{"compound": "Tm2BeGa2O7", "space_group": "P-421m", "system": "(110) surface", "method": "ML-r2SCAN meta-GGA", "surface formation energy [J m-2]": 1.4}
{"compound": "Ga2S3", "space_group": "Cc", "system": "(100)-oriented surface", "method": "ML-r2SCAN meta-GGA", "surface formation energy [J m-2]": 0.5}
{"compound": "AlO3Rh", "space_group": "P6_3/mmc", "system": "(0001)-oriented surface", "method": "ML-r2SCAN meta-GGA", "surface formation energy [J m-2]": 2.2}
{"compound": "ordered K0.5Na1.5MgSiS4", "space_group": "P222", "system": "(021)-oriented surface", "method": "ML-r²SCAN+rVV10", "surface formation energy [J m-2]": 0.5}
{"compound": "Ga3Zn11", "space_group": "Amm2", "system": "(011)-oriented surface", "method": "ML-r2SCAN meta-GGA", "surface formation energy [J m-2]": 0.6}
{"compound": "Ba2CuMg2Si3Sr", "space_group": "Cmcm", "system": "(101)-oriented surface", "method": "ML-DFT-LDA", "surface formation energy [J m-2]": 0.8}
{"compound": "Nb6PTe", "space_group": "F4_132", "system": "(311)-oriented surface", "method": "ML-r2SCAN meta-GGA", "surface formation energy [J m-2]": 1.9}
{"compound": "Ba3CdNb2O9", "space_group": "P-3c1", "system": "(11-21)-oriented surface", "method": "ML-r²SCAN+rVV10", "surface formation energy [J m-2]": 1.2}
{"compound": "TiW2B4", "space_group": "Immm", "system": "(110) surface", "method": "ML-r2SCAN meta-GGA", "surface formation energy [J m-2]": 2.6}
{"compound": "Ba8Pd4Sr", "space_group": "C2/m", "system": "(101)-oriented surface", "method": "ML-r2SCAN meta-GGA", "surface formation energy [J m-2]": 0.3}
{"compound": "IrLaNi2", "space_group": "R-3m", "system": "(01-18)-oriented surface", "method": "ML-r2SCAN meta-GGA", "surface formation energy [J m-2]": 1.6}
{"compound": "Ag3BiS6Sb2", "space_group": "P-1", "system": "(001)-oriented surface", "method": "ML-r2SCAN meta-GGA", "surface formation energy [J m-2]": 0.3}